Crystal	Symmetry	Case	Method	Ionization potential (IP) [eV]
scandium oxyorthosilicate	Cmcm	(010) surface	ML-DFT (r2SCAN)	7.45